Surrogate-model predictions

ML-estimated r2SCAN+rVV10 gives a film of Pt₂B(0001) on Li₂PdO₂(011) (remark: this method failed a lab check: work of separation) an ideal work of separation of 1.24 J/m2.

ML-estimated r2SCAN+rVV10 predicts that a film of Lu(0001) on CsHgF₃(110) (remark: this method failed a lab check: work of separation) has an ideal work of separation of 4.82 J/m2.

ML-estimated r2SCAN+rVV10 predicts that Fm-3m ErSb(100) on Im-3m Fe(100) has an ideal work of separation of 2.14 J/m2.

ML-estimated r2SCAN+rVV10 gives a film of PrMg₂(110) on TiRu(110) an ideal work of separation of 2.97 J/m2.

ML-estimated r2SCAN+rVV10 predicts that the Al(001)/TiSi₂(001) (C54 type) interface (remark: this method has passed no lab check, and failed one on pairs that react) has an ideal work of separation of 2.5 J/m2.

ML-estimated r2SCAN+rVV10 gives Cmcm SrSn(001) on Fd-3m C(100) (remark: this method failed a lab check: work of separation) an ideal work of separation of 1.81 J/m2.

ML-estimated r2SCAN+rVV10 gives a film of SrGa₄(112) on Pt₆Si₅(001) an ideal work of separation of 2.33 J/m2.

ML-estimated r2SCAN+rVV10 predicts that a film of TiSi(110) on MgTe₂(100) (remark: this method failed a lab check: work of separation) has an ideal work of separation of 1.12 J/m2.